crystal & symmetry & theory & result \\
\hline
triclinic calcium aluminum phosphide (Ca$_3$AlP$_3$) & No. 2 & ML-DFT-r2SCAN & electronic permittivity 7.26 \\
monoclinic gallium zirconium oxide (Ga$_4$ZrO$_8$) & No. 12 & ML-DFT-HSE06 & electronic permittivity 3.53 \\
Be14SnS16 & Cm & ML-DFT-r2SCAN & electronic permittivity 5.26 \\
triclinic Ti$_2$Nb$_3$SnBi$_3$O$_{17}$ & No. 2 & ML-PBEsol+U & electronic permittivity 6.65 \\
TeSO4 & Pmc21 & ML-DFT-r2SCAN & electronic permittivity by r2SCAN 4.05 \\
rhombohedral KBa$_3$Sn$_2$IrPdO$_{12}$ & No. 167 & ML-DFT-r2SCAN & electronic permittivity 6.70 \\
orthorhombic Rb$_2$AlH$_2$F$_3$ & No. 65 & ML-DFT-HSE06 & electronic permittivity 2.28 \\
SrMg3SiN4 & I41/a & ML-DFT-HSE06 & electronic permittivity 4.55 \\